Machine-learning estimates, not calculations

Fm-3m Be2C(111) on Pm-3m KMgH3(110) / ML-predicted r2SCAN+rVV10 / work of separation: 0.64 J/m²
cubic Ba₃SnO (111)/fcc Al (100) junction / ML-predicted r2SCAN+rVV10 / work of separation: 1.44 J/m²
Pm-3m YMg(110) on I41/amd Sn(100) / ML-predicted r2SCAN+rVV10 / work of separation: 2.07 J/m²
trigonal Ta₂C (0001)/hexagonal TaB₂ (10-11) junction / ML-predicted r2SCAN+rVV10 / work of separation: 4.89 J/m²